Machine-learning estimates, not calculations

crystal & functional & remark & work of separation [J/m²] \\
\hline
defect chalcopyrite zinc indium selenide (001) with an orthorhombic LaRh (010) overlayer & ML-r2SCAN+rVV10 & this method failed a lab check: work of separation & 1.89 \\
hexagonal sodium antimonide (0001) with a CsCl-type TbZn (100) overlayer & ML-r2SCAN+rVV10 & this method failed a lab check: work of separation & 0.97 \\
rhombohedral scandium chloride (0001) with a trigonal CaZn2As2 (0001) overlayer & ML-r2SCAN+rVV10 & - & 0.22 \\
monoclinic magnesium metavanadate (001) with an orthorhombic germanium monosulfide (100) overlayer & ML-r2SCAN+rVV10 & - & 0.31 \\
hexagonal copper scandium oxide (11-20) with a monoclinic Pd7Se2 (001) overlayer & ML-r2SCAN+rVV10 & this method failed a lab check: work of separation & 1.29 \\
rhombohedral titanium(III) oxide (01-12) with a hexagonal tantalum disulfide (0001) overlayer & ML-r2SCAN+rVV10 & - & 1.37 \\
P4/mmm TiAl(001) on P4/nmm BiOF(001) & ML-r2SCAN+rVV10 & this method failed a lab check: work of separation & 2.46 \\
hexagonal Nb3Se4 (11-20) with a cubic lanthanum dihydride (111) overlayer & ML-r2SCAN+rVV10 & - & 1.18 \\